Estimates, from a fitted model

Columns: ML-estimated point of fusion [kelvins]; ML-estimated enthalpy of formation [eV/atom]; ML-estimated θ_D [kelvins]
BIr | 1900 -0.23 310
VO4 (#127) | 470 -1.5 305
Cs2SeS4 | 610 -0.76 143
lead(IV) sulfide | 1000 -0.36 206
LuBr3 (C2/m) | 1200 -2.1 134
Pr3Sc | 1200 -0.08 168
CaNi (#221) | 1000 -0.08 283
cesium dicyanamide | 560 -0.13 171
LuPbF5 | 1100 -3.4 261
Nb3Zn2Hg5Pt15 | 1500 -0.39 217
SrNi2F6 | 1500 -2.9 383
Pt5Cu4Ge4 (#87) | 1100 -0.32 255
In4Fe | 780 -0.02 242
ZrSiSn | 1700 -0.65 403
Li3PrCl6 | 810 -2.4 277
BaO3K4 | 1200 -1.7 266
Cs2.94Tl0.06Sb2Cl9 | 870 -1.6 151
Ta3.6Mo0.4C2.68 | 3300 -0.66 470
In3Ni | 820 -0.17 242
ZnTi | 1400 -0.23 382
Mo3C | 2400 -0.10 530
tellurium dibromide | 490 -0.32 125
rubidium tetrachloroplatinate | 780 -1.6 148